Estimated by a model fitted to DFT

When a face-centered cubic Ag (110)/4H-CdBr2 (0001) junction is calculated with ML-r2SCAN+rVV10 (remark: this method failed a lab check: work of separation), the work of separation is 0.41 J/m².
We ran ML-r2SCAN+rVV10 on a monoclinic ZrTe3 (001)/cubic LaS (100) junction and found that its work of separation is 1.37 J/m².